The following values are all machine-learning estimates of the named functional's results, rather than calculations or measurements. Some random noise has been added.

Our surrogate DFT-r2SCAN estimate of the interface segregation energy (referenced to the dopant inside the semiconductor, negative if the best interface site attracts it) for Lu on SiGe (110) with the C interstitial at the interface (remark: an idealized interface) is -2.5 eV.
Result for a single Ge atom replacing Si at an interface site in the LaIr$_{2}$ (relaxed from COD 2310884)/Si (110) stack (remark: an idealized interface), surrogate DFT-r2SCAN level, dopant segregation energy: 0.3 eV.
Surrogate DFT-r2SCAN puts the dopant segregation energy for interstitial Cr placed at the Ni$_{3}$B-on-Si (110) interface (remark: an idealized interface) at -2.09 eV.
Going by surrogate DFT-r2SCAN, the segregation energy (best interface site versus semiconductor bulk, negative values favour pile-up) for substitutional N at the interface that Si (111) forms with Al (remark: an idealized interface) should be -1.7 eV.
The entry for substitutional N on the Ge site at the interface that Ge (110) forms with PtIn$_{2}$ (remark: an idealized interface) records the surrogate DFT-r2SCAN dopant segregation energy as -2.4 eV.
If surrogate DFT-r2SCAN is used for the F_i defect sitting between the ZrSi$_{2}$ (C49) film and the SiGe (001) surface (remark: an idealized interface), the resulting best-site segregation energy is about -1.4 eV.
The bulk-to-interface segregation energy that surrogate DFT-r2SCAN assigns to N on the Si sublattice at an interface site in the Cu$_{3}$Se$_{2}$ (relaxed from COD 9009856)/Si (110) stack (remark: an idealized interface) is about -2.6 eV.
Turning to the RhGa/Si (111) heterointerface hosting the Li interstitial (remark: an idealized interface), the surrogate DFT-r2SCAN segregation energy (negative when the best interface site is more stable than a site inside the semiconductor) amounts to about -1.1 eV.
